triclinic Cu2NiF6 (space group No. 2) was studied in ML-r²SCAN+U, where its largest sphere-integrated spin magnetic moment equals 1.68 μ_B. monoclinic RaFeBP2O9 (space group No. 7) was studied in ML-r²SCAN+U, where its largest sphere-integrated spin magnetic moment equals 4.04 μ_B. Within ML-DFT-r2SCAN, triclinic CuNiIr3 (space group No. 2) is found to have a largest sphere-integrated spin magnetic moment of 0.54 μ_B. triclinic C12H10CoP4O6V2 (space group No. 2) was studied in ML-r²SCAN+rVV10, where its largest sphere-integrated spin magnetic moment equals 2.02 μ_B. Si2Fe2Ge2C (space group C2/m) was studied in ML-DFT-r2SCAN, where its largest sphere-integrated spin magnetic moment equals 0.93 μ_B. Within ML-DFT-r2SCAN, U2Mn3Ge4 (space group Pnma) is found to have a largest sphere-integrated spin magnetic moment of 3.59 μ_B. V4WTi5 (space group P4/mmm) was studied in ML-DFT-r2SCAN, where its largest sphere-integrated spin magnetic moment equals 1.66 μ_B. Within ML-DFT-r2SCAN, rhombohedral Zn8Co3Ru3 (space group No. 166) is found to have a largest sphere-integrated spin magnetic moment of 1.82 μ_B. tetragonal Y2NbRuAl2 (space group No. 115) was studied in ML-DFT-r2SCAN, where its largest sphere-integrated spin magnetic moment equals 0.26 μ_B. Rb3US4 (space group P2/c) was studied in ML-r²SCAN+rVV10, where its largest sphere-integrated spin magnetic moment equals 1.11 μ_B. Within ML-DFT-r2SCAN, triclinic Ca6Ti5Cr3Si9 (space group No. 1) is found to have a largest sphere-integrated spin magnetic moment of 3.08 μ_B. Within ML-r²SCAN+U, cubic Sr2TiFe3P2O13 (space group No. 225) is found to have a largest sphere-integrated spin magnetic moment of 3.78 μ_B. orthorhombic Y3Ni2Sn3 (space group No. 63) was studied in ML-DFT-r2SCAN, where its largest sphere-integrated spin magnetic moment equals 0.19 μ_B. tetragonal Pu3Al9S8O4 (space group No. 139) was studied in ML-r²SCAN+U, where its largest sphere-integrated spin magnetic moment equals 5.13 μ_B. triclinic CuNi2As2RhO7 (space group No. 2) was studied in ML-r²SCAN+U, where its largest sphere-integrated spin magnetic moment equals 1.68 μ_B. orthorhombic Gd3AlS6 (space group No. 36) was studied in ML-DFT-r2SCAN, where its largest sphere-integrated spin magnetic moment equals 7.03 μ_B. Within ML-r²SCAN+U, triclinic Li4CoO4 (space group No. 2) is found to have a largest sphere-integrated spin magnetic moment of 3.02 μ_B. Within ML-DFT-r2SCAN, Ba12Mn5C15 (space group P-62m) is found to have a largest sphere-integrated spin magnetic moment of 2.22 μ_B. Within ML-DFT-r2SCAN, tetragonal GdIn2NiIr6F2 (space group No. 99) is found to have a largest sphere-integrated spin magnetic moment of 6.97 μ_B. Ca2BeBi6Ir3O18 (space group P-4m2) was studied in ML-DFT-r2SCAN, where its largest sphere-integrated spin magnetic moment equals 0.37 μ_B. Within ML-DFT-r2SCAN, orthorhombic YTa2CrC4 (space group No. 63) is found to have a largest sphere-integrated spin magnetic moment of 0.79 μ_B. Within ML-DFT-r2SCAN, monoclinic Y2Cu7Ga3 (space group No. 10) is found to have a largest sphere-integrated spin magnetic moment of 0.27 μ_B. Within ML-DFT-r2SCAN, tetragonal HfNi6Ge6 (space group No. 129) is found to have a largest sphere-integrated spin magnetic moment of 0.35 μ_B. rhombohedral MnZr3S8 (space group No. 166) was studied in ML-r²SCAN+rVV10, where its largest sphere-integrated spin magnetic moment equals 3.05 μ_B. Within ML-r²SCAN+U+rVV10, triclinic La4U3Cr4ClO22 (space group No. 2) is found to have a largest sphere-integrated spin magnetic moment of 2.10 μ_B. tetragonal Pu4HfGa4SiRu10 (space group No. 123) was studied in ML-DFT-r2SCAN, where its largest sphere-integrated spin magnetic moment equals 4.32 μ_B. Within ML-DFT-r2SCAN, orthorhombic Al2Ir3Rh5Pb2 (space group No. 29) is found to have a largest sphere-integrated spin magnetic moment of 0.41 μ_B. orthorhombic CaCuMnO4 (space group No. 26) was studied in ML-r²SCAN+U, where its largest sphere-integrated spin magnetic moment equals 2.67 μ_B. Ca6OsZr2 (space group P-62m) was studied in ML-r²SCAN+rVV10, where its largest sphere-integrated spin magnetic moment equals 0.35 μ_B. monoclinic CsTlFeCu3O4 (space group No. 12) was studied in ML-r²SCAN+U, where its largest sphere-integrated spin magnetic moment equals 3.78 μ_B. Within ML-DFT-r2SCAN, tetragonal Ni6As2P4S21 (space group No. 105) is found to have a largest sphere-integrated spin magnetic moment of 1.07 μ_B. Within ML-r²SCAN+U, triclinic Mg4MnCr3O10 (space group No. 2) is found to have a largest sphere-integrated spin magnetic moment of 3.24 μ_B.